To the reader: each result here is what a machine-learned model estimates the named functional would give, not a calculation or measurement. Some random noise has been added.

The ML-estimated r2SCAN interfacial dopant segregation energy for an interface between Ga and Si(111) containing the Ga_Si substitutional defect (remark: an idealized interface) is -1.06 eV.
Note that the ML-estimated r2SCAN best-site segregation energy (interface minus semiconductor interior) for interstitial Cl placed at the TiGe2-on-Si(111) interface (remark: an idealized interface) is -1.9 eV.
In the ML-estimated r2SCAN description of In on the Si sublattice placed at the K-on-Si(111) interface (remark: an idealized interface), the segregation energy per dopant atom is -0.9 eV.
With ML-estimated r2SCAN, the interface segregation energy for the Sn/Si(001) interface with a substitutional Sn atom (remark: an idealized interface) is -0.6 eV.
For an extra vanadium atom between lattice sites where GdSi2 meets Si(110) (remark: an idealized interface), we find the ML-estimated r2SCAN segregation energy per dopant atom to be -3.05 eV.
If you need the interface segregation energy (referenced to the dopant inside the semiconductor, negative if the best interface site attracts it) for a single Al atom replacing Ge where Mo3Ge meets Ge(110) (remark: an idealized interface), ML-estimated r2SCAN gives about -0.8 eV.
Property: best-site segregation energy (interface minus semiconductor interior); system: Mg at a site normally held by Si at the boundary between Si(001) and a film of Ni3Ge (remark: an idealized interface); ML-estimated r2SCAN value: -3.22 eV.
Q: What is the ML-estimated r2SCAN interface segregation energy (referenced to the dopant inside the semiconductor, negative if the best interface site attracts it) for B substituting for Si at the interface of Hf5Ge3 (Mn5Si3 type) on Si(001) (remark: an idealized interface)? A: -1.5 eV.
Within ML-estimated r2SCAN, the interface segregation energy for B on the Si sublattice at the W/Si(001) interface (remark: an idealized interface) comes to -0.9 eV.
For the Nb (bcc)/SiGe(110) interface with As at a site normally held by Si (remark: an idealized interface), ML-estimated r2SCAN gives the interfacial segregation energy as -1.1 eV.
Next is As at a site normally held by Si located at the Si(110)/Gd3Si5 boundary (remark: an idealized interface), where ML-estimated r2SCAN puts the interfacial dopant segregation energy at -1.2 eV.
Within the ML-estimated r2SCAN approximation, the segregation energy (final minus initial energy as the dopant leaves the semiconductor interior for the best interface site) for Zn occupying one Si site located at the Si3Ge(001)/amorphous Al0.5Ca0.5O0.91N0.23 boundary (remark: an idealized interface; a learned potential made the glass) takes the value about -0.41 eV.
According to ML-estimated r2SCAN, the segregation energy (minimum dopant energy over interface sites minus its energy within the semiconductor) for the ScIr/Si(111) interface with a single vanadium interstitial (remark: an idealized interface) equals -2.3 eV.
